Crystal & Symmetry & Case & Method & Remark & Result \\
\hline
(110)-oriented FrZn$_{4}$P$_{3}$ surface & P4/mmm & - & ML-r2SCAN & - & E$_{surf}$ 0.40 J/m² \\
interface between TiN(001) and Pt-terminated PtCoO$_{2}$(0001) & - & - & ML-r²SCAN+rVV10 & this method failed a lab check & interfacial cleavage energy 4.05 J/m² \\
C8H36N4O16P4 & P1 & (1-10) surface, from the bulk band edges & ML-HSE06 & - & E$_{vac}$ − E$_{VBM}$ 7.43 eV \\
(110)-oriented Ta$_{6}$AlNi$_{6}$Mo$_{2}$O$_{4}$ surface & F$\bar{4}$3m & - & ML-r²SCAN+rVV10 & - & E$_{surf}$ 2.56 J/m² \\
(110)-oriented RhF$_{3}$ surface & Pm$\bar{3}$m & - & ML-r²SCAN+rVV10 & - & E$_{surf}$ 1.04 J/m² \\
Ag$_{3}$Sc$_{2}$AlO$_{6}$ & P$\bar{1}$ & - & ML-r2SCAN & - & electronic dielectric constant 5.41 \\
Hf & P6$_{3}$/mmc & dilute limit of Y doping & ML-r2SCAN & - & dissolution energy from the elemental solute 0.64 eV \\
Rb$_{2}$PdCl$_{6}$ & Fm$\bar{3}$m & - & ML-r²SCAN and r²SCAN+rVV10 & - & total (electronic + ionic) dielectric constant 5.65 \\